Rough figures, taken from calculations and perturbed at random

approximate r2SCAN gives diffusing Cl interstitials carrying total charge +1 in BN (hexagonal) (remark: The lowest form's or the saddle's largest moves, in the smaller cell and then in HSE06, add up to over 0.8 Å, so HSE06's value is less sure) a migration barrier (within the (0 0 1) plane) of 0.25 eV.

approximate r2SCAN gives interstitial Ta with charge +2 in GeO2 (α-quartz, unpaired electrons: 1) (remark: In r2SCAN a form with the displaced host atom further from the guest, or the host further rearranged, lies up to 0.3 eV below the lowest compact form) an energy barrier for diffusion (excluding formation) (along [0 0 1]) of 0.93 eV.

approximate r2SCAN gives Hf substituting Y and migrating via a Y vacancy [-2] in Y2O3 (bixbyite) a diffusion barrier (in all three dimensions) of 3.11 eV.

approximate r2SCAN predicts that interstitial iron diffusion in MoS2 (P63/mmc) (bulk 2H, charge +1, unpaired electrons: 3) has a migration energy (within the (0 0 1) plane) of 0.53 eV.

approximate HSE06 predicts that In(i) in charge state +3 in CaF2 (fluorite-type) (remark: r2SCAN's barrier changed by -0.52 eV from the smaller supercell to the larger, so it may not be converged in the cell's size; In r2SCAN a form with the displaced host atom further from the guest, or the host further rearranged, lies up to 0.4 eV below the lowest compact form; The lowest form's or the saddle's largest moves, in the smaller cell and then in HSE06, add up to over 0.8 Å, so HSE06's value is less sure) has an energy barrier for diffusion (excluding formation) (in all three dimensions) of 1.98 eV.

approximate HSE06 gives mobile interstitial Cu, q = +1 in Al2O3 (θ-phase) an energy barrier for diffusion (excluding formation) (along [0 1 0]) of 0.47 eV.

approximate HSE06 gives S_N bound to a nearest-neighbour N vacancy carrying total charge +2 in GaN (P63mc) (wurtzite) (remark: The guest and the vacancy have formal charges of one sign, so they may repel, and be kept together only by the definition) a migration barrier (within the (0 0 1) plane) of 4.34 eV.

approximate r2SCAN predicts that the -2 state of Sn_In bound to a nearest-neighbour In vacancy in zinc-blende InP has an energy barrier for diffusion (excluding formation) (in all three dimensions) of 1.73 eV.

approximate r2SCAN predicts that Al migration by the interstitial mechanism in GaSb (F-43m) (zinc-blende, charge +1) has a hopping barrier for long-range diffusion (in all three dimensions) of 1.64 eV.

approximate r2SCAN predicts that interstitial Li in charge state +1 in Ge (Fd-3m) (diamond-cubic) has an activation energy for migration (in all three dimensions) of 0.18 eV.

approximate HSE06 gives interstitial H in the -1 charge state in rhombohedral LaAlO3 a migration barrier (within the (0 0 1) plane) of 1.01 eV.

approximate r2SCAN gives Hf atom at an interstitial site carrying total charge +4 in InGaZnO4 (P2/m) (ordered crystalline) (remark: In r2SCAN a form with the displaced host atom further from the guest, or the host further rearranged, lies up to 0.9 eV below the lowest compact form) an energy barrier for diffusion (excluding formation) (along [0 1 0]) of 1.41 eV.

approximate r2SCAN gives Br migration by the interstitial mechanism in ZnS (F-43m) (zinc-blende, charge -1) a rate-limiting migration barrier (in all three dimensions) of 0.22 eV.

approximate r2SCAN predicts that Ru interstitial in charge state +1 in BeO (wurtzite, unpaired electrons: 1) has a hopping barrier for long-range diffusion (within the (0 0 1) plane) of 1.59 eV.

approximate r2SCAN predicts that Re_Ir with a neighbouring V_Ir in Ir (Fm-3m) (fcc) has an activation energy for migration (in all three dimensions) of 3.66 eV.

approximate r2SCAN predicts that Ni_int carrying total charge 0 in LiTaO3 (rhombohedral) has an activation energy for migration (within the (0 0 1) plane) of 0.56 eV.